Approximate values: calculated results with some random noise added.

Estimated ΔE_seg (bulk reference) for Ga for Si in plane 1 (site 1, with 1 Ti, 1 Ge and 3 Si as neighbours) at a contact of amorphous Ti0.50(Si,Ge)0.50 on Si0.5Ge0.5, sample 17 (approximate r²SCAN (VASP, relaxed)): about -0.8 eV.
Q: What is the approximate r²SCAN (Ansatz, unrelaxed, spin orbit: False) ΔE_seg (bulk reference) for Sn for Si in the film (site 10, with 4 Ti and 3 Si as neighbours) at a contact of amorphous Ti0.50Si0.50 on Si, wide sample 10? A: about -0.71 eV.
When Sn for Si in the film (site 7, with 7 Ti and 3 Si as neighbours) at a contact of amorphous Ti0.62Si0.38 on Si, sample 2 is treated with approximate r²SCAN (VASP, relaxed, spin orbit: False), the ΔE_seg (bulk reference) is about 1.0 eV.
For reference, the approximate HSE06 with spin–orbit coupling ΔE_seg (bulk reference) for the boron dopant replacing silicon at site 1 of atomic plane 5 (coordinated by 4 Si) at the interface between silicon and amorphous Ti0.50Si0.50, sample 26 is -0.58 eV.
Checked the approximate r²SCAN (VASP, relaxed) ΔE_seg (bulk reference) for P for Si in plane 1 (site 3, with 4 Ti and 2 Si as neighbours) at a contact of amorphous Ti0.50(Si,Ge)0.50 on Si0.5Ge0.5, sample 6 and got about -1.26 eV.
This section concerns the gallium dopant replacing silicon at site 2 of atomic plane 2 (coordinated by 4 Si) at the interface between silicon and amorphous Ti0.33Si0.67, sample 4, whose ΔE_seg (bulk reference) in approximate r²SCAN (VASP, unrelaxed, k points: 2) is about -0.46 eV.
The approximate HSE06 with spin–orbit coupling functional places the ΔE_seg (bulk reference) for the arsenic dopant replacing silicon at site 3 of atomic plane 2 (coordinated by 4 Si) at the interface between silicon and amorphous Ni0.50Si0.50, sample 4 at -0.90 eV.
For Si-site B at the junction of amorphous Ti0.50Si0.50 with Si (sample no. 7, layer 2, site no. 4, local environment: 1 Ti, 4 Si), we find the approximate r²SCAN (Ansatz, unrelaxed) ΔE_seg (bulk reference) to be about -0.32 eV.
We report the approximate r²SCAN (VASP, relaxed, k points: 4, spin orbit: False) ΔE_seg (bulk reference) for the antimony impurity in a cavity of the amorphous Ti0.50Si0.50 overlayer at its contact with the silicon substrate (site 1, neighbouring 4 Ti and 5 Si, sample 23) as about -1.0 eV.
[approximate r²SCAN (Ansatz, on VASP's structure)] The ΔE_seg (bulk reference) for B for Si in plane 2 (site 2, with 1 Ti and 3 Si as neighbours) at a contact of amorphous Ti0.50Si0.50 on Si, sample 16 is -0.44 eV.
Going by approximate r²SCAN (VASP, relaxed, k points: 4), the ΔE_seg (bulk reference) for As for Si in plane 5 (site 1, with 2 Ge and 2 Si as neighbours) at a contact of amorphous Ti0.50(Si,Ge)0.50 on Si0.5Ge0.5, sample 2 should be -0.33 eV.
The approximate r²SCAN (VASP, relaxed) ΔE_seg (bulk reference) for Ga for Ge in plane 2 (site 2, with 4 Ge as neighbours) at a contact of amorphous Ti0.50Ge0.50 on Ge, sample 1 is -0.05 eV.
In the case of Si-site Sn at the junction of amorphous Ti0.50Si0.50 with Si (sample no. 11, layer 1, site no. 1, local environment: 3 Ti, 3 Si), the ΔE_seg (bulk reference) from approximate r²SCAN (VASP, unrelaxed, spin orbit: False) is -0.44 eV.
Our approximate r²SCAN (VASP, relaxed) estimate of the ΔE_seg (bulk reference) for Se for Si in the film (site 3, with 4 Ti and 1 Si as neighbours) at a contact of amorphous Ti0.50Si0.50 on Si, sample 10 is about -2.26 eV.
Within approximate HSE06 with spin–orbit coupling, the ΔE_seg (bulk reference) for Si-site Sn at the junction of amorphous Ti0.50Si0.50 with Si (sample no. 16, layer 2, site no. 4, local environment: 3 Ti, 3 Si) comes to about -0.76 eV.
The short answer is that the approximate r²SCAN (VASP, relaxed) ΔE_seg (bulk reference) for B for Si in plane 3 (site 2, with 4 Si as neighbours) at a contact of amorphous Ti0.50Si0.50 on Si, sample 26 is about -1.3 eV.
Note on the boron dopant replacing silicon at site 2 of atomic plane 2 (coordinated by 4 Si) at the interface between silicon and amorphous Ni0.50Si0.50, sample 3: ΔE_seg (bulk reference) with approximate HSE06 (Ansatz, unrelaxed, k points: 2) is 0.1 eV.
Turning to the Sn-for-Ge substitution at plane 2, site 5 (3 Ge + 1 Si coordination) in wide sample 9 of the a-Ti0.50(Si,Ge)0.50-on-Si0.5Ge0.5 contact, the approximate r²SCAN (VASP, relaxed) ΔE_seg (bulk reference) amounts to about -0.23 eV.
